Estimates, from a fitted model

Columns: ML-estimated Debye temperature [K]; ML-estimated bulk modulus [GPa]; ML-estimated atomic volume [Å³]
O₅RhTa = 379 140 12.15
B0.92O0.08 = 1323 210 7.34
La₃As₆Pt₂₀ = 214 170 17.31
TaB2Pt2 = 266 280 11.85
Ba₀.₈₉Ir₃.₈₈Al₀.₁₂P₁₂ [#204] = 401 160 16.40
Ba₀.₉Ca₀.₁O = 295 77 20.5
ErCdNi4 = 321 140 14.30
La0.9Eu0.1 = 138 25 38.7
LaFe2Al9 = 466 90 16.87
MnSi0.96Ge0.04 = 651 170 11.95
Mn2.36Sn1.64 = 307 65 17.55
LaNi₂P₀.₁₆Ge₁.₈₄ = 313 110 17.11
Al₃CuF₁₁ = 500 51 11.28
SrNi₂ = 250 80 17.09
ZrReP [#189] = 378 220 15.46
SmOs₆Ge₆ = 337 210 15.66